Every entry in this file is a machine-learned estimate of what the listed functional would return, not a calculated or measured result. Some random noise has been added.

Modelling the S2V complex in Si-I (remark: all defects neutral) with ML-predicted hybrid DFT (HSE06), one finds that the cumulative binding energy is 5.71 eV.
The ML-predicted hybrid DFT (HSE06) E_bind (neutral defects, positive = bound) for the Be_Ge–F_Ge center in α-germanium is about 1.7 eV.
The trapping energy (energy released when the neutral cluster binds one more neutral interstitial) that ML-predicted hybrid DFT (HSE06) assigns to the complex formed when a single aluminum interstitial joins a vacant site bordered by one N in substitutional positions in Ge is 5.7 eV.
Evaluating the association energy (neutral defects, isolated defects minus complex) for a pair made of a substitutional scandium impurity and a substitutional sulfur impurity in diamond cubic Si (#227) with ML-predicted hybrid DFT (HSE06) gives 2.6 eV.
ML-predicted hybrid DFT (HSE06) | diamond cubic Si (Fd-3m) containing interstitial sodium attached to a single CV defect | incremental binding energy (separate cluster and interstitial minus the combined complex, all neutral) | 3.35 eV
ML-predicted hybrid DFT (HSE06) association energy (positive = bound) for neutral pair from neutral constituents for Ru on Ge's site next to Y on Ge's site in zinc-blende SiGe (F-43m, an ordered alloy): about 1.2 eV.
For interstitial Hf next to interstitial O in diamond cubic Si (Fd-3m), we find the ML-predicted hybrid DFT (HSE06) complex binding energy for neutral pair from neutral constituents (> 0 is attractive) to be 1.0 eV.
ML-predicted hybrid DFT (HSE06) | Cl on Ge's site next to P on Ge's site in diamond-cubic Ge (Fd-3m) | binding energy of the complex (neutral defects, > 0 is attractive) | 1.2 eV
ML-predicted hybrid DFT (HSE06) predicts the pair binding energy for neutral pair from neutral constituents (energy cost of separating the pair) for interstitial Cr next to interstitial Fe in zinc-blende SiGe (F-43m, an ordered alloy) to be 1.22 eV.
System: interstitial Ru next to interstitial vanadium in diamond cubic Si (Fd-3m); functional: ML-predicted hybrid DFT (HSE06); binding energy (positive if they attract) (between neutral defects): 0.9 eV.
Using ML-predicted hybrid DFT (HSE06), we find that the binding energy (positive if they attract) (between neutral defects) for the Ta–N complex (Ta_Si–Nᵢ) in Si (silicon) is 2.9 eV.
With the ML-predicted hybrid DFT (HSE06) functional, the complex binding energy (neutral pair from neutral constituents, energy released on pairing) for the complex formed by a titanium substitutional and an interstitial iron atom in diamond cubic silicon (Fd-3m, cubic) works out to 1.6 eV.
According to ML-predicted hybrid DFT (HSE06), the binding energy of the complex for neutral defects (positive if bound) for B on Ge's site next to Br on Ge's site in zinc-blende SiGe (F-43m, an ordered alloy) equals about 1.8 eV.
Modelling Co on Si's site next to Mo on Si's site in diamond cubic Si (Fd-3m) with ML-predicted hybrid DFT (HSE06), one finds that the binding energy (positive if they attract) (between neutral defects) is about 1.5 eV.
We report the ML-predicted hybrid DFT (HSE06) E_bind (neutral defects, positive if bound) for substitutional B complexed with an Ag interstitial defect in α-Ge as 0.8 eV.
The short answer is that the ML-predicted hybrid DFT (HSE06) trapping energy (energy released when the neutral cluster binds one more neutral interstitial) for the vacancy-centred GaV cluster in silicon after capturing a single sulfur interstitial is 5.7 eV.
ML-predicted hybrid DFT (HSE06) predicts the sequential binding energy (energy with which the preformed neutral cluster holds one further neutral interstitial) for the cobalt interstitial trapped by a single Se3V defect in diamond cubic Si (Fd-3m) to be about 1.43 eV.
